Surrogate-model predictions for known or invented materials:

With ML-r2SCAN+U and HSE06, we obtain for InLiO<sub>4</sub>Pb (No. 95) a n<sub>max</sub> − n<sub>min</sub> of 0.023.
Calculations on Cu<sub>2</sub>O<sub>11</sub>Ta<sub>4</sub> (No. 9) with ML-HSE06 yield a n<sub>max</sub> − n<sub>min</sub> of 0.078.
Calculations on C<sub>5</sub>Li<sub>16</sub>N<sub>16</sub> (No. 4) with ML-r2SCAN, of the electrons alone, at long wavelengths yield a n<sub>max</sub> − n<sub>min</sub> of 0.176.
With ML-r2SCAN, we obtain for dysprosium arsenate (DyAsO<sub>4</sub>) (No. 141) a n<sub>max</sub> − n<sub>min</sub> of 0.115.
With ML-HSE06, we obtain for LaRhO2(CN2) (P3m1) a n<sub>max</sub> − n<sub>min</sub> of 0.518.
Calculations on GeTe<sub>4</sub>Zn<sub>2</sub> (No. 121) with ML-r2SCAN and r2SCAN+rVV10 yield a n<sub>max</sub> − n<sub>min</sub> of 0.044.
Calculations on Ac3GdLuAlO9 (C2/m) with ML-HSE06 yield a n<sub>max</sub> − n<sub>min</sub> of 0.028.
With ML-HSE06, we obtain for FrSrF₃ (francium strontium fluoride) (Pm-3m) a n<sub>max</sub> − n<sub>min</sub> of 0.000.
With ML-r2SCANh, of the electrons alone, at long wavelengths, we obtain for AuCuO<sub>4</sub>Rb<sub>2</sub> (No. 38) a n<sub>max</sub> − n<sub>min</sub> of 0.737.
With ML-r2SCAN and HSE06, we obtain for F<sub>6</sub>IrTe (No. 148) a n<sub>max</sub> − n<sub>min</sub> of 0.068.
Calculations on Th2AgCrO6 (P21/c) with ML-r2SCAN+U and HSE06 yield a n<sub>max</sub> − n<sub>min</sub> of 0.053.
With ML-HSE06, we obtain for Co3CrSe4 (P-43m) a n<sub>max</sub> − n<sub>min</sub> of 0.031.
With ML-r2SCAN and HSE06, we obtain for Cu<sub>2</sub>F<sub>8</sub>Pd (No. 23) a n<sub>max</sub> − n<sub>min</sub> of 0.154.
Calculations on Ba<sub>3</sub>C<sub>3</sub>N<sub>10</sub>O<sub>6</sub>Si<sub>6</sub> (No. 143) with ML-PBE0, of the electrons alone, at long wavelengths yield a n<sub>max</sub> − n<sub>min</sub> of 0.114.
Calculations on Na6SnO5 (I4mm) with ML-r2SCAN yield a n<sub>max</sub> − n<sub>min</sub> of 0.023.
With ML-HSE06, we obtain for H<sub>2</sub>N<sub>9</sub>Sb<sub>4</sub> (No. 15) a n<sub>max</sub> − n<sub>min</sub> of 0.308.
With ML-r2SCAN, of the electrons alone, at long wavelengths, we obtain for Al<sub>3</sub>H<sub>2</sub>KO<sub>6</sub> (No. 160) a n<sub>max</sub> − n<sub>min</sub> of 0.037.
Calculations on ThAgAsSe (P21) with ML-HSE06 yield a n<sub>max</sub> − n<sub>min</sub> of 0.179.
With ML-HSE06, we obtain for GaHg<sub>6</sub>Mg<sub>3</sub>Se<sub>14</sub>Sr<sub>2</sub>Y (No. 15) a n<sub>max</sub> − n<sub>min</sub> of 0.198.
With ML-r2SCAN+U and HSE06, we obtain for CrMgNbO<sub>6</sub>Sr (No. 7) a n<sub>max</sub> − n<sub>min</sub> of 0.023.
With ML-HSE06, we obtain for monoclinic calcium gallate a n<sub>max</sub> − n<sub>min</sub> of 0.031.
Calculations on Bi<sub>2</sub>FeS<sub>4</sub> (No. 62) with ML-r2SCAN and HSE06 yield a n<sub>max</sub> − n<sub>min</sub> of 0.320.
Calculations on C<sub>4</sub>H<sub>4</sub>AgF<sub>4</sub>N<sub>2</sub>AsO (No. 64) with ML-HSE06 yield a n<sub>max</sub> − n<sub>min</sub> of 0.107.
Calculations on BeMg<sub>2</sub>O<sub>6</sub> (No. 33) with ML-HSE06 yield a n<sub>max</sub> − n<sub>min</sub> of 0.064.